Machine-learning estimates:

We ran ML-r²SCAN on AlNaSi₂O₆ (C2/c, no. 15) (at 300 K) and found that its κ_lat (grain size 100 nm) is 6.7 W/(m K).
When Ca₆Ge₆Se₅S₁₀ (P2₁, no. 4) (at 300 K) is calculated with ML-r²SCAN+rVV10, the κ_lat (grain size 100 nm) is 0.77 W/(m K).
We ran ML-r²SCAN+U on FeScAs₂O₈ (I4̄m2, no. 119) (at 300 K) and found that its κ_lat (grain size 100 nm) is 3.04 W/(m K).
We ran ML-r²SCAN on Mg2SiSe4 (Pnma) (at 300 K) and found that its κ_lat (grain size 100 nm) is 1.98 W/(m K).
When Y2FeRuO7 (Imma) (at 300 K) is calculated with ML-r²SCAN+U, the κ_lat (grain size 100 nm) is 2.27 W/(m K).
When InMgAgSe₃ (Cm, no. 8) (at 300 K) is calculated with ML-r²SCAN+rVV10, the κ_lat (grain size 100 nm) is 0.84 W/(m K).
When Lu₆Si₂C₉N₂₂ (Cmmm, no. 65) (at 300 K) is calculated with ML-r²SCAN, the κ_lat (grain size 100 nm) is 2.14 W/(m K).
We ran ML-r²SCAN on Sc2AcIrO8 (Cmmm) (at 300 K) and found that its κ_lat (grain size 100 nm) is 4.31 W/(m K).
We ran ML-r²SCAN on SrLaAuSe3 (Fm-3m) (at 300 K) and found that its κ_lat (grain size 100 nm) is 0.69 W/(m K).
We ran ML-r²SCAN on AgIn₂LiSe₃S (I4/m, no. 87) (at 300 K) and found that its κ_lat (grain size 100 nm) is 0.91 W/(m K).
We ran ML-r²SCAN+rVV10 on In₄MnZnSe₈ (Cm, no. 8) (at 300 K) and found that its κ_lat (grain size 100 nm) is 2.00 W/(m K).
We ran ML-r²SCAN+U on Sn₂HfO₄ (Fd3̄m, no. 227) (at 300 K) and found that its κ_lat (grain size 100 nm) is 2.81 W/(m K).
When ScZn₂AgSe₄ (Pm, no. 6) (at 300 K) is calculated with ML-r²SCAN, the κ_lat (grain size 100 nm) is 0.87 W/(m K).
We ran ML-r²SCAN+rVV10 on LuCs₃As₂ (Ibam, no. 72) (at 300 K) and found that its κ_lat (grain size 100 nm) is 0.51 W/(m K).
We ran ML-r²SCAN+rVV10 on Ga₂CdBaSe₆ (P4̄2m, no. 111) (at 300 K) and found that its κ_lat (grain size 100 nm) is 0.80 W/(m K).
We ran ML-r²SCAN on Ca2LaTaO6 (Pc) (at 300 K) and found that its κ_lat (grain size 100 nm) is 1.38 W/(m K).